Estimates for ideal, clean interfaces

## Au (001) deposited on AlN (11−20) (wurtzite type)
ML-estimated r2SCAN+rVV10 results
remark: this method failed its lab check
work of separation: 1.5 J m-2

## P42/m PdS(001) on Pm-3m Mg3NF3(100)
ML-estimated r2SCAN+rVV10 results
work of separation: 1.1 J m-2

## hexagonal Nb4AlC3 (0001) on top of AlB2-type YSi2 (11-20)
ML-estimated r2SCAN+rVV10 results
work of separation: 3.2 J m-2

## trigonal Rb2PtC2 (10-10) on top of monoclinic ScTaO4 (110)
ML-estimated r2SCAN+rVV10 results
work of separation: 0.4 J m-2

## B2 TiRe (100) on top of cubic ZrRu (100)
ML-estimated r2SCAN+rVV10 results
work of separation: 5.7 J m-2

## hexagonal LaZn5 (10-10) on top of spinel ZnRh2O4 (100)
ML-estimated r2SCAN+rVV10 results
remark: this method failed a lab check: work of separation
work of separation: 4 J m-2

## fcc Th (111) on top of rhombohedral Pt3Te4 (0001)
ML-estimated r2SCAN+rVV10 results
work of separation: 1.9 J m-2

## tetragonal SrNb4O6 (001) on top of cubic TmAu (110)
ML-estimated r2SCAN+rVV10 results
work of separation: 1.8 J m-2

## CuZn(110) on PbWO4(001) (scheelite structure)
ML-estimated r2SCAN+rVV10 results
remark: this method failed a lab check: a work of adhesion's change between two substrates
work of separation: 0.5 J m-2

## monoclinic Sr2Ru3O10 (100) on top of orthorhombic InVO4 (010)
ML-estimated r2SCAN+rVV10 results
remark: this method failed a lab check: work of separation
work of separation: 0.9 J m-2

## CuAu(101) on LiYF4(112) (scheelite structure)
ML-estimated r2SCAN+rVV10 results
remark: this method failed a lab check: a work of adhesion's change between two substrates
work of separation: 0.4 J m-2

## bcc W (110) on top of rhombohedral Ga2O3 (10-11)
ML-estimated r2SCAN+rVV10 results
remark: this method failed a lab check: work of separation
work of separation: 2.8 J m-2

## B2 YAg (110) on top of rutile CoF2 (100)
ML-estimated r2SCAN+rVV10 results
remark: this method failed a lab check: work of separation
work of separation: 2.2 J m-2

## α-SeO2 (100) on top of ε-GaSe (0001)
ML-estimated r2SCAN+rVV10 results
work of separation: 0.2 J m-2

## P4/mmm NbRu(101) on Cmc21 MoP2(010)
ML-estimated r2SCAN+rVV10 results
work of separation: 3.1 J m-2

## hexagonal Co (0001) on top of hexagonal K3P (0001)
ML-estimated r2SCAN+rVV10 results
remark: this method failed a lab check: work of separation
work of separation: 0.7 J m-2